Surrogate-model predictions

Crystal  Space group  System  Functional  Remark  Result
4H-SiC  P63mc  Sb_C substitutional defect in the first coordination shell of the Te-on-Si substitution  estimated HSE06  shallow levels aren't counted  transition level above valence band (+1/0) 3.05 eV
2H-WSe2  -  Si on the W sublattice and a single Nb atom replacing W side by side  estimated HSE06  shallow levels aren't counted  -1/-2 ionization level above the VBM 0.88 eV
beta-Ga2O3  C2/m  Mg_Ga-Si_O complex  ML-estimated HSE06  shallow levels aren't counted  E(+1/0) − E_VBM 3.14 eV
InGaZnO4  P2/m  complex of the Al-on-Zn substitution and S occupying one O site at nearest-neighbour separation, an ordered alloy  ML-predicted HSE06  shallow levels aren't counted  transition level above valence band (+3/+1) 0.67 eV
zinc-blende AlAs  F-43m  H_i defect adjacent to substitutional Ti on the Al site  surrogate HSE06  shallow levels aren't counted  +2/0 level relative to the VBM 0.45 eV
wurtzite GaN  P63mc  nearest-neighbour pair of Ga at an interstitial site and the N interstitial  ML-HSE06  shallow levels aren't counted  position of the +3/+2 level above the VBM 0.34 eV
wurtzite BeO  -  complex of Ge occupying one Be site and the Na_i defect at nearest-neighbour separation  ML-predicted HSE06  shallow levels aren't counted  ε(-2/-3) above the valence band maximum 9.1 eV
2H-AlN  -  Ga at a site normally held by Al adjacent to the Fe-on-Al substitution  ML-predicted HSE06  shallow levels aren't counted  0/-1 thermodynamic level (from VBM) 3.39 eV
HfSiO4  I41/amd  Ag occupying one Hf site and the Ba-on-Hf substitution side by side  ML-predicted HSE06  shallow levels aren't counted  thermodynamic charge transition level (-2/-3) from the valence band 2.01 eV
β-Si3N4  -  Ba_Si substitutional defect next to C on the Si sublattice  ML-predicted HSE06  shallow levels aren't counted  transition level above valence band (+1/0) 0.81 eV
hexagonal BN  -  Ga substituting for B with the F-on-N substitution as its nearest neighbour  ML-predicted HSE06  shallow levels aren't counted  transition level above valence band (+2/+1) 1.7 eV
diamond cubic Si  Fd-3m  nearest-neighbour configuration of Te substituting for Si and a single Cr interstitial  ML-estimated HSE06  shallow levels aren't counted  +2/+1 thermodynamic level (from VBM) 0.47 eV
alpha-Al2O3  -  Cl on O's site next to Li on Al's site  surrogate HSE06  shallow levels aren't counted  energy of the 0/-1 transition above the valence band top 1.36 eV
alpha-quartz SiO2  P3221  B on Si's site next to Nb on Si's site  ML-predicted HSE06  shallow levels aren't counted  transition level above valence band (+1/0) 0.81 eV
anatase TiO2  I41/amd  extra Cl atom between lattice sites next to a single S atom replacing O  ML-predicted HSE06  shallow levels aren't counted  +5/+3 thermodynamic level (from VBM) 1.89 eV
diamond  -  one Ge atom in place of a host C atom with an interstitial Be atom as its nearest neighbour  ML-HSE06  shallow levels aren't counted  +1/0 level, VBM-referenced 3.26 eV
monoclinic ZrO2  -  Cu-on-Zr substitution adjacent to interstitial C  ML-estimated HSE06  shallow levels aren't counted  ε(-2/-3) − E_V 3.98 eV
bixbyite Y2O3  -  Al-on-Y substitution in the first coordination shell of substitutional Ti on the Y site  estimated HSE06  shallow levels aren't counted  transition level above valence band (+2/+1) 0.69 eV
monoclinic HfO2  -  W on Hf's site next to interstitial Na  surrogate HSE06  shallow levels aren't counted  transition level above valence band (+2/+1) 3.27 eV
zinc-blende ZnTe  -  substitutional Mg on the Zn site and Ge on the Zn sublattice on neighbouring sites  ML-HSE06  shallow levels aren't counted  ε(+2/0) referenced to the valence band edge 0.84 eV
zircon, ZrSiO4  -  Ti replacing a Si atom beside Be substituting for Si  ML-predicted HSE06  shallow levels aren't counted  transition level above valence band (0/-1) 1.52 eV
α-SnO  P4/nmm  Mn_Sn substitution paired with interstitial H  surrogate HSE06  shallow levels aren't counted  transition level for +1/0 relative to the VBM 0.2 eV
zinc-blende GaAs  F-43m  Cu_Ga-Hf_Ga complex  surrogate HSE06  shallow levels aren't counted  ε(0/-1) referenced to the valence band edge 0.23 eV
A-La2O3  -  complex of F substituting for O and substitutional Ga on the La site at nearest-neighbour separation  surrogate HSE06  shallow levels aren't counted  -1/-2 ionization level above the VBM 5.2 eV